A fitted model's guesses for real and hypothetical materials (not calculations)

PbCa(AsO4)2 (space group No. 164) / ML-HSE06 / high-frequency relative permittivity 3.23